formula & method & remark & mean bond distance [angstrom] \\
\hline
amorphous Ti$_{0.48}$Ca$_{0.29}$Zr$_{0.23}$O$_{1.71}$ & ML-r2SCAN+rVV10 & a learned potential made the glass & 2.131 \\
amorphous Te$_{0.37}$Se$_{0.36}$Ge$_{0.23}$As$_{0.04}$ & ML-r2SCAN+rVV10 & a learned potential made the glass & 2.525 \\
amorphous Mg$_{0.69}$Au$_{0.14}$Co$_{0.1}$Si$_{0.07}$ & ML-r2SCAN meta-GGA & a learned potential made the glass & 3.023 \\
amorphous Ni$_{0.74}$Al$_{0.26}$ & ML-r2SCAN meta-GGA & a learned potential made the glass & 2.512 \\
amorphous Al92Zr8 oxide & ML-r2SCAN+rVV10 & a learned potential made the glass & 1.842 \\
amorphous In65Pb28Co7 oxide & ML-r2SCAN+rVV10 & a learned potential made the glass & 2.214 \\
amorphous Si$_{0.46}$As$_{0.27}$Se$_{0.27}$ & ML-r2SCAN+rVV10 & a learned potential made the glass & 2.365 \\
amorphous silicon aluminum oxynitride (Si$_{0.88}$Al$_{0.12}$O$_{1.77}$N$_{0.113}$) & ML-r2SCAN+rVV10 & a learned potential made the glass & 1.644 \\
amorphous Al$_{0.68}$Ti$_{0.16}$Li$_{0.16}$O$_{1.42}$ & ML-r2SCAN+rVV10 & a learned potential made the glass & 1.855 \\
amorphous Zr$_{0.64}$Ti$_{0.21}$Pb$_{0.15}$O$_{1.85}$ & ML-r2SCAN+rVV10 & a learned potential made the glass & 2.150 \\
amorphous Zr48Ti33N12Ni7 & ML-r2SCAN meta-GGA & a learned potential made the glass & 2.949 \\
amorphous Zn$_{0.81}$W$_{0.14}$Ga$_{0.05}$O$_x$ & ML-r2SCAN+rVV10 & a learned potential made the glass & 1.958 \\